ML estimates (not first-principles results):

[ML-r2SCAN+rVV10 with HSE06 band edges] Fm-3m BaF2(110) on F-43m LiZnP(110): VBO (BaF2 − LiZnP) = -6.04 eV
[ML-r2SCAN+rVV10 with HSE06 band edges] Fm-3m KF(100)/F-43m AlAs(110) heterojunction: VBO (KF − AlAs) = -4.02 eV
[ML-r2SCAN+rVV10 with HSE06 band edges] Cmc21 Cs2Se3(010) on C2/m Ga2O3(100): VBO (Cs2Se3 − Ga2O3) = 2.79 eV
[ML-r2SCAN+rVV10 with HSE06 band edges] Fm-3m RbH(100)/Pna21 MgSiN2(010) heterojunction: VBO (RbH − MgSiN2) = -0.19 eV
[ML-r2SCAN+rVV10 with HSE06 band edges] F-43m GaP(110)/Pmn21 AgCd2GaS4(100) heterojunction: VBO (GaP − AgCd2GaS4) = 0.83 eV
[ML-r2SCAN+rVV10 with HSE06 band edges] P2/c ScTaO4(110)/P-4m2 Si3Ge(110) [diamond structure (100)] heterojunction: VBO (ScTaO4 − Si3Ge) = -4.43 eV
[ML-r2SCAN+rVV10 with HSE06 band edges] P4/nmm LaOCl(001)/I41/amd YPO4(110) heterojunction, coincidence cell 2: VBO (LaOCl − YPO4) = 0.87 eV
[ML-r2SCAN+rVV10 with HSE06 band edges] P63mc CdS(10-10) on Pnma YScO3(110): VBO (CdS − YScO3) = 1.00 eV
[ML-r2SCAN+rVV10 with HSE06 band edges] P42/mnm MnO2(100) on R-3m CuInO2(01-12): VBO (MnO2 − CuInO2) = -0.76 eV
[ML-r2SCAN+rVV10 with HSE06 band edges] P-3m1 Ac2O3(0001) on Cmc21 Ag5SbS4(110): VBO (Ac2O3 − Ag5SbS4) = -0.76 eV
[ML-r2SCAN+rVV10 with HSE06 band edges] R-3 ScCl3(0001)/R-3m RbLaSe2(0001) heterojunction: VBO (ScCl3 − RbLaSe2) = -4.36 eV
[ML-r2SCAN+rVV10 with HSE06 band edges] Fm-3m LiF(100)/P3121 GaAsO4(01-12) heterojunction: VBO (LiF − GaAsO4) = -0.97 eV
[ML-r2SCAN+rVV10 with HSE06 band edges] R-3m Bi2Te3(0001)/P63mc CdS(11-20) heterojunction: VBO (Bi2Te3 − CdS) = 0.84 eV
[ML-r2SCAN+rVV10 with HSE06 band edges] P4/nmm CaHI(001)/Fd-3m Si(110) heterojunction, coincidence cell 2: VBO (CaHI − Si) = -1.45 eV
[ML-r2SCAN+rVV10 with HSE06 band edges] C2/m MgV2O6(001)/P63/mmc InSe(0001) heterojunction: VBO (MgV2O6 − InSe) = -2.26 eV
[ML-r2SCAN+rVV10 with HSE06 band edges] I4/mmm Sr3Ti2O7(001)/P-4m2 InGaAs2(001) [zincblende (100)] heterojunction: VBO (Sr3Ti2O7 − InGaAs2) = -2.78 eV